A fitted model's guesses.

ML-r2SCAN+rVV10 predicts that BeCd2TeSe2 [P-1] has a bulk modulus of 53 GPa. ML-DFT (LDA) predicts that ScMoMn4 [F-43m] has a bulk modulus of 237 GPa.